# Neural-network predictions for real and hypothetical materials (not simulated directly)

With ML-r2SCAN, we obtain for Ga15Ni6Ru12Sc2 (Pmc2_1, #26) an incompressibility of 191 GPa.
Calculations on Cr8Li16O40Si9Ta3 (P-1, #2) with ML-r²SCAN+U+rVV10 yield an incompressibility of 111 GPa.
Calculations on Ag5OsSr (I-4m2, #119) with ML-r2SCAN yield an incompressibility of 85 GPa.
With ML-r2SCAN, we obtain for CoRu4Ir4 (I4/mmm) an incompressibility of 332 GPa.